Machine-learning estimates, not calculations

With estimated r²SCAN+rVV10, we obtain for Nb3Pt(110) on a ZrTe(10-10) substrate an ideal work of separation (W_sep) of 2.14 J m-2.

Calculations on Pm-3m TiRu(100) on Fd-3m YRh2(100) with estimated r²SCAN+rVV10 yield an ideal work of separation (W_sep) of 4.27 J m-2.